| Crystal | Space group | Theory | Elastic constant C66 [GPa] |
|---|---|---|---|
| Zn3Mg2Al3 | Amm2 | ML-r2SCAN | 27.6 |